At the ML-r2SCAN+U shifted to the HSE06 gap level, Mg3FeIrO6 in C2/c shows a static electronic birefringence of 0.24.